ML-r²SCAN gives crystalline Ni$_3$Al in contact with a-ZrO$_2$ (remark: a learned potential made the glass) an unrelaxed W$_{sep}$ of 1.83 J/m2.
ML-r²SCAN gives crystalline Zr$_3$TaC$_4$ in contact with a-Al$_2$O$_3$ (remark: a learned potential made the glass) an unrelaxed W$_{sep}$ of 1.37 J/m2.
ML-r²SCAN predicts that Hf$_3$Cu in contact with a-HfO$_2$, interfacial oxygen 2 nm⁻² (remark: a learned potential made the glass) has an unrelaxed W$_{sep}$ of 3.78 J/m2.
ML-r²SCAN predicts that CdNi on amorphous Al2O3 with 4.5 O/nm² between them (remark: a learned potential made the glass) has an unrelaxed W$_{sep}$ of 2.27 J/m2.
ML-r²SCAN predicts that HfIn in contact with a-SiO$_2$ (remark: a learned potential made the glass) has an unrelaxed W$_{sep}$ of 0.46 J/m2.
ML-r²SCAN gives largely disordered CaZr in contact with a-HfSiO$_4$ (remark: a learned potential made the glass) an unrelaxed W$_{sep}$ of 3.31 J/m2.
ML-r²SCAN gives crystalline Hf$_3$Nb in contact with a-HfSiO$_4$, interfacial oxygen 7 nm⁻² (remark: a learned potential made the glass) an unrelaxed W$_{sep}$ of 1.81 J/m2.
ML-r²SCAN gives Pt3Ru on amorphous HfO2 (remark: a learned potential made the glass) an unrelaxed W$_{sep}$ of 1.64 J/m2.
ML-r²SCAN gives crystalline Au3Ta on amorphous ZrO2 (remark: a learned potential made the glass) an unrelaxed W$_{sep}$ of 2.29 J/m2.
ML-r²SCAN predicts that Lu$_3$Al in contact with a-ZrO$_2$ (remark: a learned potential made the glass) has an unrelaxed W$_{sep}$ of 4.62 J/m2.
ML-r²SCAN gives InTa on amorphous HfO2 with 4.5 O/nm² between them (remark: a learned potential made the glass) an unrelaxed W$_{sep}$ of 2.31 J/m2.
ML-r²SCAN gives MnSi on amorphous Al2O3 with 4.5 O/nm² between them (remark: a learned potential made the glass) an unrelaxed W$_{sep}$ of 2.16 J/m2.
ML-r²SCAN gives CoHf on amorphous HfO2 with 7 O/nm² between them (remark: a learned potential made the glass) an unrelaxed W$_{sep}$ of 3.51 J/m2.
ML-r²SCAN gives crystalline MoTiN2 on amorphous Al2O3 with 2 O/nm² between them (remark: a learned potential made the glass) an unrelaxed W$_{sep}$ of 2.74 J/m2.
ML-r²SCAN gives crystalline Pt3WC4 on amorphous Al2O3 with 2 O/nm² between them (remark: a learned potential made the glass) an unrelaxed W$_{sep}$ of 2.12 J/m2.
ML-r²SCAN predicts that crystalline CuRh in contact with a-SiO$_2$ (remark: a learned potential made the glass) has an unrelaxed W$_{sep}$ of 0.52 J/m2.
ML-r²SCAN predicts that crystalline BaSiC$_2$ in contact with a-ZrO$_2$ (remark: a learned potential made the glass) has an unrelaxed W$_{sep}$ of 2.25 J/m2.
ML-r²SCAN gives crystalline Si$_3$ZrN$_4$ in contact with a-ZrO$_2$, interfacial oxygen 7 nm⁻² (remark: a learned potential made the glass) an unrelaxed W$_{sep}$ of 4.52 J/m2.
ML-r²SCAN predicts that Mg3Bi on amorphous SiO2 (remark: a learned potential made the glass) has an unrelaxed W$_{sep}$ of 0.82 J/m2.
ML-r²SCAN predicts that crystalline Ir$_3$Tc in contact with a-ZrO$_2$ (remark: a learned potential made the glass) has an unrelaxed W$_{sep}$ of 1.87 J/m2.
ML-r²SCAN gives crystalline Ti$_3$TaC$_4$ in contact with a-ZrO$_2$, interfacial oxygen 2 nm⁻² (remark: a learned potential made the glass) an unrelaxed W$_{sep}$ of 3.97 J/m2.
ML-r²SCAN predicts that GaPt in contact with a-Al$_2$O$_3$, interfacial oxygen 4.5 nm⁻² (remark: a learned potential made the glass) has an unrelaxed W$_{sep}$ of 2.58 J/m2.
ML-r²SCAN predicts that crystalline CaTc on amorphous Al2O3 (remark: a learned potential made the glass) has an unrelaxed W$_{sep}$ of 2.93 J/m2.
ML-r²SCAN predicts that crystalline PbTa on amorphous ZrO2 with 7 O/nm² between them (remark: a learned potential made the glass) has an unrelaxed W$_{sep}$ of 2.46 J/m2.